Machine-learning estimates, not calculations

formula  functional  remark  separation work [J m-2]
Na(110) grown on AgBr(110)  ML-estimated r²SCAN+rVV10  this method failed a lab check: work of separation  0.89
P-1 Bi4O7(010) on Fm-3m Mg2Ge(111)  ML-estimated r²SCAN+rVV10  -  0.97